Estimates, from a fitted model

# ML-estimated band gap [electron-volts]; ML-estimated shear modulus [GPa]; ML-estimated thermal conductivity k [W/(cm K)]
Sr2NiNd2(SeO)2 (I4/mmm) = 0.78 37.7 0.0293
Bi0.09Sb1.91Se2.73S0.27 = 1.11 14.6 0.0069
Ba$_2$As$_{1.78}$Sb$_{0.22}$S$_5$ = 2.08 16.0 0.0071
ZrBi(NTe3)2 (P-31c) = 0.52 21.0 0.0123
FeGa$_{1.63}$Al$_{1.37}$ = 0.30 72 0.063
Rb9Nd3MnSe10 = 2.30 11.1 0.0090
RbAg$_{2.98}$Cu$_{0.02}$Se$_2$ = 0.92 12.3 0.00319
BiSe$_{0.1}$S$_{0.9}$Br = 1.83 13.1 0.0072
KGdFe$_2$O$_5$ = 1.98 63 0.0362
SrAl$_{1.07}$Gd$_{0.93}$O$_4$ = 5.89 94 0.0319
Tm$_2$Hf$_2$S$_7$ = 1.71 41.2 0.0109
AsCdSe = 1.14 18.2 0.0189
K$_7$Zr$_3$BiSe$_{11}$ = 1.57 13.2 0.0060
BiSbTe2O = 0.42 19.3 0.0079
Sn$_2$Ru$_2$Se$_3$S$_4$ = 0.91 28.9 0.0407
KIn$_3$P$_2$S$_2$ = 1.86 19.4 0.0310
K2AgP0.99As0.01 = 1.44 10.8 0.0129
GaAgHg$_2$Te$_4$ = 0.33 16.2 0.0093
Lu$_{0.2}$Dy$_{0.8}$VO$_4$ = 3.65 53 0.068
Na$_3$YSe$_3$ = 2.72 18.0 0.0201
Li5GaSi2 = 0.81 32.3 0.0283
Cs$_2$NaFeBr$_6$ (Fm$\bar{3}$m, no. 225) = 1.76 8.5 0.0075
Na$_{0.34}$K$_{0.66}$Ag$_2$NbSe$_4$ = 1.90 9.2 0.0055
InAs$_{0.69}$Sb$_{0.31}$ = 0.16 26.5 0.082
AgAl$_{0.98}$In$_{0.02}$GeS$_4$ = 3.06 20.0 0.0081
Bi0.4Dy0.6VO4 = 2.70 43.2 0.0241
In0.3Ga0.7Sb = 0.49 28.9 0.075
TiTlCu$_3$S$_4$ = 1.80 22.4 0.0106
InAlSe3 = 2.33 17.1 0.0093
LiH$_7$O$_4$ (P2$_1$/c, no. 14) = 7.07 16.0 0.0199
ordered Mg$_{0.5}$Hg$_{1.5}$OF$_2$ = 3.13 23.2 0.0151
Ba$_{0.15}$Ca$_{2.85}$MoO$_6$ = 3.01 57 0.0239